Compound, Symmetry, Case, Functional, Remark, Transition level ε(+1/0) measured from the VBM [eV]
InSiO3, P-31m, substitutional sulfur on the oxygen site, ML-r²SCAN with HSE06 band edges, further charges may be stable, 1.13